Machine-learning estimates, not calculations

1. P-6m2 NbN(10-10) on Pa-3 PdSb2(100): estimated r2SCAN+rVV10 work of separation 0.9 J/m²
2. NdGa₂ (101̄1) (P6/mmm) grown on LaCu₂ (101̄1) (P6/mmm): estimated r2SCAN+rVV10 work of separation 2.3 J/m²
3. PtIn₂ (110) (Fm3̄m) grown on TiTc (100) (Pm3̄m): estimated r2SCAN+rVV10 work of separation 2.9 J/m²
4. P-3m1 SrZn2As2(10-11) on I-42d AgGaSe2(110): estimated r2SCAN+rVV10 work of separation 0.5 J/m²
5. LaZn (110) (Pm3̄m) grown on HgIn (112̄0) (R3̄m): estimated r2SCAN+rVV10 work of separation 1.9 J/m²
6. Pm-3m Ti3InN(110) on Fd-3m LuRh2(110): estimated r2SCAN+rVV10 work of separation 5.2 J/m²
7. NiGe (210)/Mo (110) interface: estimated r2SCAN+rVV10 (remark: this method has passed no lab check, and failed one on pairs that react) work of separation 3.5 J/m²
8. P-6m2 NbN(10-12) on F-43m ZnTe(110): estimated r2SCAN+rVV10 (remark: this method failed a lab check: work of separation) work of separation 2 J/m²
9. GaAs (110) (F4̄3m) grown on CuAlS₂ (101) (I4̄2d): estimated r2SCAN+rVV10 work of separation 0.8 J/m²
10. BaPd (010) (Cmcm) grown on ZrS₃ (001) (P2₁/m): estimated r2SCAN+rVV10 (remark: this method failed a lab check: work of separation) work of separation 1.2 J/m²
11. ZnTe (100) (F4̄3m) grown on Na₂PtO₂ (001) (Immm): estimated r2SCAN+rVV10 work of separation 0.7 J/m²
12. CoPt (101) (P4/mmm) grown on Hf₃Si₂ (100) (P4/mbm): estimated r2SCAN+rVV10 work of separation 4 J/m²
13. Ta (110) (Im3̄m) grown on Y₂C (0001) (R3̄m): estimated r2SCAN+rVV10 work of separation 2.9 J/m²
14. Rh (100) (Fm3̄m) grown on Ti₅Si₄ (001) (P4₁2₁2): estimated r2SCAN+rVV10 work of separation 5.4 J/m²
15. W (100) (Pm3̄n) grown on In (001) (I4/mmm): estimated r2SCAN+rVV10 work of separation 3 J/m²
16. Ti₂GaN (0001) (P6₃/mmc) grown on ZrW₂ (111) (Fd3̄m): estimated r2SCAN+rVV10 work of separation 5.8 J/m²
17. NbGe₂ (0001) (P6₂22) grown on PdHg (110) (P4/mmm): estimated r2SCAN+rVV10 work of separation 2.4 J/m²
18. YSi (010) (Cmcm) grown on BN (0001) (P6₃/mmc): estimated r2SCAN+rVV10 (remark: this method failed a lab check: work of separation) work of separation 0.4 J/m²
19. I4/mcm V5Si3(100) on Pm-3n V3Si(100): estimated r2SCAN+rVV10 work of separation 5.1 J/m²
20. Pmmn Ag3Sn(001) on R-3m LiRhO2(10-14): estimated r2SCAN+rVV10 (remark: this method failed a lab check: work of separation) work of separation 1.5 J/m²
21. β-silicon nitride-type Si₃N₄ (101̄0)/Hf (0001) interface: estimated r2SCAN+rVV10 (remark: this method failed its lab check) work of separation 3.3 J/m²
22. Re (101̄1) (P6₃/mmc) grown on V₂AlC (0001) (P6₃/mmc): estimated r2SCAN+rVV10 work of separation 6.4 J/m²
23. P4/nmm TaMoN(001) on I-42d AgInTe2(001): estimated r2SCAN+rVV10 (remark: this method failed a lab check: work of separation) work of separation 0.9 J/m²
24. P63/mmc NiSb(10-10) on Fm-3m CaF2(111): estimated r2SCAN+rVV10 (remark: this method failed a lab check: work of separation) work of separation 0.2 J/m²